Surrogate-model predictions

According to ML-estimated r2SCAN+rVV10, hexagonal Hf (101̄0) deposited on cubic HfRu (110) has a work of separation of 4.02 J/m². At the ML-estimated r2SCAN+rVV10 level, cubic YPt₃ (110) deposited on cubic SrHg (100) shows a work of separation of 3.39 J/m². At the ML-estimated r2SCAN+rVV10 level, pyrite-type RuTe₂ (110) deposited on hexagonal NaO (101̄0) shows a work of separation of 1.1 J/m². According to ML-estimated r2SCAN+rVV10, monoclinic SrNb₂O₆ (010) deposited on monoclinic Cu₂GeSe₃ (010) has a work of separation of 0.65 J/m². At the ML-estimated r2SCAN+rVV10 level, rock-salt TbTe (100) deposited on cubic Co₂MnGa (110) shows a work of separation of 1.84 J/m². At the ML-estimated r2SCAN+rVV10 level, cubic Ir (100) deposited on trigonal Er₂O₂Se (011̄1) (remark: this method failed a lab check: work of separation) shows a work of separation of 1.75 J/m². According to ML-estimated r2SCAN+rVV10, trigonal Ti₂O (011̄1) deposited on tetragonal Mo₃B₂ (110) has a work of separation of 4.48 J/m². According to ML-estimated r2SCAN+rVV10, P6/mmm BaAg5(11-21) on I4/mmm Hf3Te2(001) has a work of separation of 0.77 J/m². At the ML-estimated r2SCAN+rVV10 level, bcc Na (100) deposited on hexagonal Ru (101̄0) shows a work of separation of 1.8 J/m². According to ML-estimated r2SCAN+rVV10, CsCl-type NdCd (111) deposited on orthorhombic GdAlO₃ (110) (remark: this method failed a lab check: work of separation) has a work of separation of 1.87 J/m². According to ML-estimated r2SCAN+rVV10, fcc Cu (110) deposited on columbite MgNb₂O₆ (100) (remark: this method failed a lab check: work of separation) has a work of separation of 1.24 J/m². At the ML-estimated r2SCAN+rVV10 level, fluorite-type NiSi₂ (111) deposited on fcc Th (111) shows a work of separation of 3.03 J/m². According to ML-estimated r2SCAN+rVV10, cubic RuAl (100) deposited on hexagonal Pt₂Si₃ (101̄0) has a work of separation of 4.93 J/m². According to ML-estimated r2SCAN+rVV10, P63/mmc Tc(10-10) on C2/c BiO2(100) (remark: this method failed a lab check: work of separation) has a work of separation of 2.59 J/m². According to ML-estimated r2SCAN+rVV10, bcc Na (110) deposited on tetragonal BaO₂ (001) (remark: this method failed a lab check: work of separation) has a work of separation of 0.54 J/m². At the ML-estimated r2SCAN+rVV10 level, tetragonal V₅Si₃ (110) deposited on cubic MgSe₂ (110) (remark: this method failed a lab check: work of separation) shows a work of separation of 2.78 J/m².